# A fitted model's guesses for materials that may not exist

According to ML-r²SCAN, tetragonal Be2 C1 Ce1 Pt2 (space group I4/mmm) has an abs((N_↑ − N_↓)/(N_↑ + N_↓)) at EF of 3 %. According to ML-r²SCAN, cubic Hf1 Mn3 (space group Pm-3m) has an abs((N_↑ − N_↓)/(N_↑ + N_↓)) at EF of 6 %. According to ML-r²SCAN, cubic Al1 Mo1 N1 Pt1 (space group F-43m) has an abs((N_↑ − N_↓)/(N_↑ + N_↓)) at EF of 7 %. According to ML-r²SCAN, triclinic Fe10 Si1 Sn2 Th1 (space group P-1) has an abs((N_↑ − N_↓)/(N_↑ + N_↓)) at EF of 28 %. According to ML-r²SCAN, monoclinic Ce1 Cr1 Cu1 Ni1 Rh3 (space group Cm) has an abs((N_↑ − N_↓)/(N_↑ + N_↓)) at EF of 2 %. According to ML-r2SCAN+rVV10, monoclinic Bi1 Ir1 V3 (space group Pm) has an abs((N_↑ − N_↓)/(N_↑ + N_↓)) at EF of 1 %. At the ML-r²SCAN level, orthorhombic Co2 Cu4 Ge3 (space group Pnma) shows an abs((N_↑ − N_↓)/(N_↑ + N_↓)) at EF of 0 %. According to ML-r²SCAN, Ta2InCo5Be2 (space group P4/mbm) has an abs((N_↑ − N_↓)/(N_↑ + N_↓)) at EF of 22 %. According to ML-r²SCAN, Ho4Zr3CrS7 (space group Immm) (remark: 4f moments left out) has an abs((N_↑ − N_↓)/(N_↑ + N_↓)) at EF of 0 %. According to ML-r2SCAN+rVV10, monoclinic Mn2 Sb2 Sn1 (space group Cm) has an abs((N_↑ − N_↓)/(N_↑ + N_↓)) at EF of 1 %. According to ML-r²SCAN, orthorhombic Co3 Sc1 (space group Cmcm) has an abs((N_↑ − N_↓)/(N_↑ + N_↓)) at EF of 47 %. According to ML-r²SCAN, tetragonal Ga1 Ir2 Mn4 Ru1 (space group I-4m2) has an abs((N_↑ − N_↓)/(N_↑ + N_↓)) at EF of 1 %.